{"formula": "triclinic LaNdScAs3", "sg": "P1", "xc": "ML-r2SCAN+rVV10", "Drude plasma frequency [eV]": 0.83}